Mg3AgSb3 [P4/nmm], (001) surface
functional: ML-DFT (r2SCAN)
Ead of H using r²SCAN: 0.40 eV